Machine-learning estimates, not calculations

With estimated r2SCAN, we obtain for the 0 state of interstitially diffusing Re in Y3Al5O12 (garnet) a long-range migration barrier of 0.88 eV.

Calculations on Hf atom at an interstitial site carrying total charge +1 in zinc-blende BAs with ML-predicted r2SCAN yield a migration barrier of 2.93 eV.

With estimated HSE06, we obtain for the Lu_Si-V_Si pair, q = +3 in 4H-SiC a hopping barrier for long-range diffusion of 5.01 eV.

With surrogate r2SCAN meta-GGA, we obtain for interstitial vanadium diffusion in rhombohedral YOF (R3̄m) (rhombohedral, 2+ charge state) a migration barrier of 1.94 eV.

Calculations on interstitially diffusing Mo carrying total charge +6 in monoclinic ZrO2 with ML-r2SCAN yield a migration barrier of 2.22 eV.

Calculations on interstitial I carrying total charge -1 in orthorhombic YF3 with ML-r2SCAN yield a migration enthalpy of 0.96 eV.

Calculations on In atom at an interstitial site in the +1 charge state in HfO2 (Pca21) (polar orthorhombic) with estimated r2SCAN yield a migration barrier of 1.65 eV.

Calculations on substitutional Ge on the Pt sublattice diffusing with a Pt vacancy in Pt (Fm-3m) (fcc) with ML-r2SCAN yield a hopping barrier for long-range diffusion of 1 eV.

With surrogate r2SCAN, we obtain for the P_W-V_W pair in bcc W an energy barrier for diffusion (excluding formation) of 1.95 eV.

With ML-estimated r2SCAN, we obtain for C substituting O and migrating via a O vacancy in charge state 0 in bixbyite Sc2O3 a migration barrier of 1.9 eV.

Calculations on the Re_In–V_In complex in charge state -3 in In2O3 (Ia-3) (bixbyite) with ML-estimated r2SCAN yield a migration energy of 2.87 eV.

With ML-predicted HSE06, we obtain for Ge_Zn with a neighbouring V_Zn in the 0 charge state in ZnTe (zinc-blende) a migration enthalpy of 1.75 eV.

With ML-predicted r2SCAN, we obtain for W(i)(0) in zinc-blende GaAs a migration barrier of 1.38 eV.

Calculations on Ba atom at an interstitial site in charge state +2 in Al2O3 (C2/m) (θ-phase) with surrogate HSE06 yield a migration energy of 1.18 eV.

With estimated r2SCAN, we obtain for P migration by the vacancy mechanism in TiO2 (P42/mnm) (rutile, on Ti's site, paired with a vacancy of Ti, charge -3) a kinetic barrier to long-range diffusion of 1.97 eV.

Calculations on Li atom at an interstitial site [+1] in InGaAs2 (ordered zinc-blende) with ML-predicted HSE06 yield an energy barrier for diffusion (excluding formation) of 0.46 eV.

With estimated r2SCAN, we obtain for gallium migration by the interstitial mechanism in Si3N4 (P63/m) (β-phase, charge +3) a migration barrier of 0.1 eV.

Calculations on vacancy-assisted Pt on Si sites (with V_Si) in NiSi2 (Fm-3m) (fluorite-type) with estimated r2SCAN yield a kinetic barrier to long-range diffusion of 1.87 eV.

With ML-estimated r2SCAN, we obtain for Fe(Mg) diffusing via V(Mg) in charge state -1 in rock-salt MgO an energy barrier for diffusion (excluding formation) of 2.33 eV.

With ML-r2SCAN, we obtain for the Re_Si-V_Si pair in C54 TiSi2 a migration enthalpy of 1.77 eV.

With ML-predicted r2SCAN, we obtain for Cu substituting Ga and migrating via a Ga vacancy with charge -5 in β-Ga2O3 a migration enthalpy of 1.8 eV.

Calculations on the Ga_Si–V_Si complex in NiSi (orthorhombic) with ML-predicted r2SCAN yield a migration energy of 1.67 eV.

With estimated r2SCAN, we obtain for mobile interstitial Mo in charge state +3 in SnO (tetragonal) a migration barrier of 1.18 eV.

Calculations on migration of interstitial Pt in AlN (P63mc) (wurtzite, charge +1) with ML-predicted HSE06 yield an activation energy for migration of 1.15 eV.

Calculations on In(i), q = +3 in cuprite Cu2O with surrogate r2SCAN yield a migration enthalpy of 0.56 eV.

With ML-estimated r2SCAN, we obtain for S migration by the interstitial mechanism in SnO2 (P42/mnm) (rutile, charge 0) a migration enthalpy of 0.73 eV.

With estimated r2SCAN, we obtain for Ga migration by the interstitial mechanism in Si (Fd-3m) (diamond-cubic, charge -1) a migration barrier of 0.79 eV.

Calculations on the -1 state of Au_i in zinc-blende CdTe with estimated r2SCAN yield a rate-limiting migration barrier of 0.75 eV.

With ML-HSE06, we obtain for the N_S–V_S complex carrying total charge -1 in ZnS (F-43m) (zinc-blende) a migration enthalpy of 2.77 eV.

With ML-estimated HSE06, we obtain for Zr_int(+1) in bulk 2H-WSe2 an activation energy for migration of 1.83 eV.

Calculations on Co(i)(0) in AlAs (zinc-blende) with ML-estimated r2SCAN yield a hopping barrier for long-range diffusion of 0.44 eV.

Calculations on Mo_i in charge state +3 in ZnO (wurtzite) with ML-r2SCAN yield a migration barrier of 1.22 eV.